Estimates, from a fitted model

For each compound: ML-estimated fundamental band gap [electronvolts]; ML-estimated volume per atom [Å³ per atom]; ML-estimated Debye temperature θ_D [K]; ML-estimated modulus of compression [GPa]
Bi₆I₀.₁Br₂.₉O₇F [Pnma], 2.72 19.0 185 51
Er2CdS3.9Se0.1, 2.50 25 238 74
silver scandium oxide Ag₂ScO₃, 2.07 13.3 301 124
Ce₂.₁In₀.₉Mg₀.₅SiS₇, 2.39 23 283 58
ErAg0.2K0.8S2, 2.86 25 255 50
Rb₂AgBi₀.₁Sb₀.₉Br₆, 2.11 35 141 22.3
Cs0.5Rb0.5Cd4As3, 0.47 27 179 34.4
potassium tin selenide K₄SnSe₄, 2.27 34 161 16.6
B0.3Ga0.7As, 1.57 19.8 388 91
cesium aluminum bromide CsAl₂Br₇, 5.71 36 113 8.1
thallium samarium sulfide TlSmS₂ [R3̄m], 2.04 27 206 46.1
samarium europium beryllium sulfide Sm₆Eu₃Be₂S₁₄, 1.72 22 278 69
EuHgSn0.97Sm0.03S4, 2.12 25 199 41.9
LaSm₃Se₃O₃, 2.10 21 277 85
chromium silver sulfide CrAg₃S₄, 1.04 22 180 39.2
lanthanum indium oxide La₀.₀₄In₁.₉₆O₃ [R3̄c], 3.41 12.7 425 178
Cu0.15Hg2Se3, 0.79 27 145 42.1
indium gallium tin sulfide In₂.₈Ga₁.₂SnS₇, 2.35 24 230 36.2
barium magnesium aluminum oxide Ba₁.₀₁Mg₀.₀₆Al₁.₉₄O₄, 6.47 14.9 428 89
BePS [P6₃mc], 2.11 16.2 510 54
yttrium gallium tungsten oxide Y₃GaWO₉, 3.79 12.0 462 160
Li₂In₁.₉₇Sb₀.₀₃GeSe₆, 2.31 26 209 30.1
BAu₃O₆, 1.91 12.5 267 90
Sm₃K₃S₁₆P₄, 2.98 25 234 26.5
Sn₀.₉₉In₀.₀₂Ga₀.₀₁₉Al₀.₀₀₁Te, 0.27 32 193 36.3
TeHg₄O₄, 1.86 19.5 144 48.7
lithium holmium iron fluoride Li₄Ho₂FeF₁₃, 4.52 11.4 407 70
BiN (bismuth mononitride), 0.41 17.9 239 76
Ga0.9In0.1As0.134Sb0.866, 0.61 28 266 58
Ag₆PO₀.₃₅S₄.₆₅Br, 1.96 21 163 44.9
BiI0.5Br0.5, 0.15 36 106 19.8
BiO₆PSr₂, 3.52 15.1 323 70